ML estimates (not first-principles results).

ML-r2SCAN with HSE06 band edges gives YSb/AlN (000-1) (remark: this method failed a lab check) a Φ$_{Bn}$ of 2.40 eV.

ML-r2SCAN+rVV10 gives Sc and Zr on each other's sites in ScZr3N in Pm-3m (charge: 0) a ΔE for site exchange of a nearby atom pair of 0.08 eV.

an ML model of a learned potential predicts that amorphous Al$_{26}$S$_{27}$Se$_{47}$ has a density ρ of 3.31 g/cm³.

ML-r2SCAN meta-GGA gives the Ge1 Sb1 Sn1 Te1 Zr2 (103) surface in P4mm a specific surface energy of 0.95 J m⁻².

ML-HSE06+SOC gives ZnS0.6875Te0.3125/MgS on ZnSe(110) (remark: this method failed a lab check) a conduction band offset of the second layer with respect to the first layer of 0.59 eV.

ML-r2SCAN meta-GGA predicts that Gd1 Ge1 Pd1 in P6$_{3}$/mmc has a modulus of elasticity in shear of 36.7 GPa.

ML-r2SCAN+U gives Fe1 H1 K1 O5 P1 in P2$_{1}$ (T/K = 300) a κ$_{L}$ (isotopically pure) of 1.94 W/mK.

ML-r2SCAN meta-GGA predicts that Ba8 La8 Lu14 O46 Rh1 in P4mm has an estimated band gap E$_{g}$ of 0.61 eV.

ML-HSE06 hybrid DFT gives C on P's site in KInSb3P in P21/m (remark: further charges may be stable) a (0/-) level relative to the valence band maximum of 0.03 eV.

ML-HSE06+SOC gives the CdSe–CdSSe (81.25% Se) heterointerface on a (001) ZnTe substrate (remark: this method failed a lab check) a valence band offset of the first layer with respect to the second layer of 0.07 eV.

ML-r2SCAN+rVV10 predicts that Ia-3 Lu2O3(100) on P21/m ZrSe3(001) (remark: this method failed a lab check) has an interfacial work of separation of 0.71 J m⁻².

ML-r2SCAN meta-GGA predicts that the Ag5 O4 P1 S1 (100) surface in P4/nmm (from the bulk band edges) has an ionization potential of 5.22 eV.

ML-r2SCAN meta-GGA predicts that the Cu2 In1 La2 (010) surface in Cmmm has an E$_{vac}$ − E$_{F}$ of 3.94 eV.

ML-r2SCAN meta-GGA gives Cu2Ru2O5 in P21 a formation enthalpy of -0.89 eV/atom.

ML-r2SCAN+rVV10 predicts that RbKAu2Te2 in P-3m1, no. 164 has a modulus of elasticity in shear of 17.1 GPa.

ML-r2SCAN meta-GGA gives the Ag2 Au6 Sb1 (11-20) surface in P-3m1 a specific surface energy of 0.73 J m⁻².

ML-r2SCAN meta-GGA gives amorphous Si$_{0.7}$La$_{0.26}$Y$_{0.04}$O$_{x}$N$_{y}$ (N/(N+O) = 0.06) (remark: a learned potential made the glass) an estimated bandgap with tail states of 3.99 eV.

ML-r2SCAN+rVV10 predicts that ML PdS$_{2}$ in contact with Os (0001) has an ideal work of separation (unrelaxed) of 2.79 J m⁻².

ML-r2SCAN+rVV10 gives amorphous Ge$_{14}$Se$_{42}$Sn$_{13}$Te$_{31}$ (remark: a learned potential made the glass) a density ρ of 5.06 g/cm³.

ML-r2SCAN meta-GGA predicts that the Bi2 Li3 Nb9 Zn1 Zr2 (310) surface in P4/mbm has an E$_{vac}$ − E$_{F}$ of 3.54 eV.

ML-r2SCAN+rVV10 gives the (10-12) surface of Ti3Pd2Pt in P6/mmm a specific surface energy of 2.13 J m⁻².

ML-r2SCAN+rVV10 gives amorphous Ga$_{0.55}$Sn$_{0.32}$Si$_{0.08}$Al$_{0.05}$O$_{1.7}$ (remark: a learned potential made the glass) a density ρ of 5.45 g/cm³.

ML-r2SCAN meta-GGA gives RbPt2 in Fd-3m a formation enthalpy of -0.16 eV/atom.

ML-r2SCAN meta-GGA predicts that the (101) surface of CaAu4Bi4 in I4/m has a hydrogen adsorption energy calculated with the r²SCAN functional of 0.13 eV.